Estimated by a model fitted to DFT

Within ML-predicted r²SCAN+rVV10, P212121 Ag2GeO3(011) on P42/mnm SnO2(100) is found to have an ideal work of separation of 1.38 J m⁻².
Within ML-predicted r²SCAN+rVV10, P6222 TaGe2(0001) on Pna21 ZnGeN2(010) (remark: this method failed a lab check: work of separation) is found to have an ideal work of separation of 2.31 J m⁻².
Nb3Au(100) grown on MnAs(10-10) was studied in ML-predicted r²SCAN+rVV10, where its ideal work of separation equals 2.78 J m⁻².
Ni3Se2(01-12) grown on TmAu(110) was studied in ML-predicted r²SCAN+rVV10, where its ideal work of separation equals 2.22 J m⁻².
LaMg(111) grown on AcH2(111) was studied in ML-predicted r²SCAN+rVV10, where its ideal work of separation equals 1.23 J m⁻².
Within ML-predicted r²SCAN+rVV10, Ho(10-10) grown on TiO2(100) [P42/mnm] (remark: this method failed a lab check: work of separation) is found to have an ideal work of separation of 2.83 J m⁻².
Within ML-predicted r²SCAN+rVV10, ScB2(0001) grown on Mo2B(101) is found to have an ideal work of separation of 5.73 J m⁻².
cubic GeTe(110) grown on CdGeAs2(101) was studied in ML-predicted r²SCAN+rVV10, where its ideal work of separation equals 0.46 J m⁻².
Within ML-predicted r²SCAN+rVV10, Mo2N(001) grown on BaNb4O6(001) is found to have an ideal work of separation of 3.02 J m⁻².
Within ML-predicted r²SCAN+rVV10, the Sn(100)/TiAl-terminated antiperovskite-type Ti3AlC(001) interface (remark: this method has passed no lab check, and failed one on pairs that react) is found to have an ideal work of separation of 2.12 J m⁻².
Within ML-predicted r²SCAN+rVV10, the Y(0001)/fluorite-type NiSi2(110) interface (remark: this method has passed no lab check, and failed one on pairs that react) is found to have an ideal work of separation of 3.23 J m⁻².
Cmc21 Zn2PN3(100) on Pnma LaFeO3(110) was studied in ML-predicted r²SCAN+rVV10, where its ideal work of separation equals 1.54 J m⁻².